Rough figures, taken from calculations and perturbed at random.

For reference, the approximate HSE06 hybrid DFT highest saddle-point energy for solute jumps for migration of the Se_As–V_As pair in zinc-blende gallium arsenide (2- charge state) is about 2.62 eV.
If you need the highest saddle-point energy for solute jumps for migration of the Zn_In–V_In pair in bixbyite indium oxide (4- charge state) (remark: The guest and the vacancy have formal charges of one sign, so they may repel, and be kept together only by the definition), approximate HSE06 hybrid DFT gives about 1.93 eV.
For migration of the As_Si–V_Si pair in fluorite-type nickel disilicide, the approximate r2SCAN meta-GGA highest saddle-point energy for solute jumps is about 1.22 eV.
For reference, the approximate r2SCAN meta-GGA highest saddle-point energy for solute jumps for migration of the W_Co–V_Co pair in hcp cobalt is 0.8 eV.
